According to ML-hybrid DFT (HSE06), Pt3HgZn3Mg2O12 (space group Pm) has a predicted E_g of 2.5 eV.
At the ML-hybrid DFT (HSE06) level, AgCoRb2H6 (space group P-3m1) shows a predicted E_g of 3.7 eV.
At the ML-G0W0 with spin-orbit coupling level, SnInAgSe4 (space group P4/ncc) shows a predicted E_g of 1.6 eV.
According to ML-hybrid DFT (HSE06), BaLa2MnSe5 (space group I4/mcm) has a predicted E_g of 1.9 eV.
At the ML-HSEsol level, Fr4CaSnCl8 (space group I-4m2) shows a predicted E_g of 4.1 eV.
At the ML-hybrid DFT (HSE06) level, Y3Ti3In9PbN14 (space group Amm2) shows a predicted E_g of 0.5 eV.
At the ML-HSEsol level, Co6Al2Be3Mg2O17 (space group P-1) shows a predicted E_g of 4.1 eV.
At the ML-hybrid DFT (HSE06) level, K2LaBiTe4 (space group P2/m) shows a predicted E_g of 2.1 eV.
According to ML-hybrid DFT (HSE06), Cd17Ge2Te17 (space group Pmm2) has a predicted E_g of 0.9 eV.
At the ML-hybrid DFT (HSE06) level, Na3La2CeS6 (space group C2/m) shows a predicted E_g of 2.9 eV.
At the ML-hybrid DFT (HSE06) level, SnMn2O6 (space group P-31m) shows a predicted E_g of 3.0 eV.
At the ML-hybrid DFT (HSE06) level, TiInAg3Se4 (space group P-43m) shows a predicted E_g of 2.1 eV.
According to ML-hybrid DFT (HSE06), Cu2KPSe4 (space group Cc) has a predicted E_g of 1.8 eV.
At the ML-hybrid DFT (HSE06) level, Be4GeN4 (space group P4_2/nmc) shows a predicted E_g of 4.4 eV.
According to ML-hybrid DFT (HSE06), AuBa9N2 (space group Pmmm) has a predicted E_g of 0.0 eV.
According to ML-hybrid DFT (HSE06), SrH2At (space group Fmmm) has a predicted E_g of 3.8 eV.
According to ML-hybrid DFT (HSE06), W2Sn4O23P4 (space group P-1) has a predicted E_g of 3.2 eV.
At the ML-hybrid DFT (HSE06) level, Cs5Mo4SbO16 (space group I41/amd) shows a predicted E_g of 4.6 eV.
According to ML-hybrid DFT (HSE06), NpScLiS4 (space group Imma) has a predicted E_g of 2.5 eV.
According to ML-hybrid DFT (HSE06), IrNiCl5 (space group Immm) has a predicted E_g of 2.3 eV.
At the ML-HSE06+D3 level, Cu2CaSiTe2S2 (space group P21/c) shows a predicted E_g of 2.0 eV.
At the ML-hybrid DFT (HSE06) level, Lu2OF4 (space group P4_2/m) shows a predicted E_g of 7.5 eV.
At the ML-hybrid DFT (HSE06) level, LiSb2Te2 (space group Cm) shows a predicted E_g of 0.1 eV.
According to ML-hybrid DFT (HSE06), UCa2Rb2Se6 (space group P1) has a predicted E_g of 1.8 eV.